Machine-learning estimates, not calculations

- Fm-3m Co(100) on Pbcn V2C(010): estimated r²SCAN+rVV10 separation work 4.55 J/m^2
- Pnma CaSnO3(010) on P4/nmm BiOCl(001): estimated r²SCAN+rVV10 separation work 0.62 J/m^2
- zinc sulfide (100) (F-43m)/lead iodide (0001) (P63mc) [4H polytype] interface: estimated r²SCAN+rVV10 separation work 0.25 J/m^2
- lutetium(10-10) (P63/mmc)/titanium dioxide (101) (I41/amd) interface: estimated r²SCAN+rVV10 (remark: this method failed a lab check: work of separation) separation work 2.93 J/m^2
- NbAu2(11-20) (P6/mmm)/thorium monotelluride (110) (Pm-3m) interface: estimated r²SCAN+rVV10 separation work 2.48 J/m^2
- calcium chromate (110) (I41/amd)/Na3OCl(100) (Pm-3m) interface: estimated r²SCAN+rVV10 separation work 0.82 J/m^2
- palladium(111)/C54-structured titanium disilicide (010): estimated r²SCAN+rVV10 (remark: this method has passed no lab check, and failed one on pairs that react) ideal work of separation (W_sep) 4.21 J/m^2
- TmMg(110) (Pm-3m)/ZrPtGe(100) (Pnma) interface: estimated r²SCAN+rVV10 separation work 3.16 J/m^2
- AuSn(10-10) (P63/mmc)/lanthanum lutetium oxide (100) (Pnma) interface: estimated r²SCAN+rVV10 (remark: this method failed a lab check: work of separation) separation work 1.15 J/m^2
- molybdenum(100) (Im-3m)/TbMg(100) (Pm-3m) interface: estimated r²SCAN+rVV10 separation work 3.21 J/m^2
- dinickel boride (211) (I4/mcm)/tantalum nitride (100) (Fm-3m) interface: estimated r²SCAN+rVV10 separation work 3.49 J/m^2
- germanium selenide (001) (Pnma)/boron nitride (0001) (P63/mmc) interface: estimated r²SCAN+rVV10 separation work 0.19 J/m^2
- P63/mmc AuSn(10-10) on R-3m Sb2Te3(0001): estimated r²SCAN+rVV10 (remark: this method failed a lab check: work of separation) separation work 0.45 J/m^2
- ScNi2(111) (Fd-3m)/yttrium oxyfluoride (0001) (R-3m) interface: estimated r²SCAN+rVV10 (remark: this method failed a lab check: work of separation) separation work 0.89 J/m^2
- hafnium nitride (100) (Fm-3m)/lithium(110) (Im-3m) interface: estimated r²SCAN+rVV10 separation work 1.46 J/m^2
- F-43m AlP(110) on P-4m2 InGaP2(112) [zincblende (110)]: estimated r²SCAN+rVV10 separation work 2.07 J/m^2
- VIr3(110) (Pm-3m)/Pd3S(110) (Cmcm) interface: estimated r²SCAN+rVV10 separation work 4.25 J/m^2
- zinc thioaluminate (100) (Fd-3m)/zirconia(100) (Pca21) interface: estimated r²SCAN+rVV10 separation work 0.97 J/m^2
- niobium gallium carbide (0001) (P63/mmc)/cadmium(0001) (P63/mmc) interface: estimated r²SCAN+rVV10 separation work 2.84 J/m^2
- tungsten disilicide (001) (I4/mmm)/PtAl(110) (P213) interface: estimated r²SCAN+rVV10 separation work 3.34 J/m^2
- Ta2AlC(0001) (P63/mmc)/tetrairon nitride (100) (Pm-3m) interface: estimated r²SCAN+rVV10 separation work 5.35 J/m^2
- Pm-3m ScPt3(100) on Pbam PbZrO3(100): estimated r²SCAN+rVV10 (remark: this method failed a lab check: work of separation) separation work 1.33 J/m^2
- Pnnm CrB4(100) on P-3m1 MgI2(01-11): estimated r²SCAN+rVV10 (remark: this method failed a lab check: work of separation) separation work 1.62 J/m^2
- thorium(100) (Fm-3m)/diyttrium carbide (0001) (R-3m) interface: estimated r²SCAN+rVV10 separation work 1.77 J/m^2